Neural-network predictions for materials that may not exist (not first-principles results)

When InNa5S4 (P21/m, No. 11) is calculated with ML-r2SCAN + SOC, the conduction spin splitting is 0.0 meV.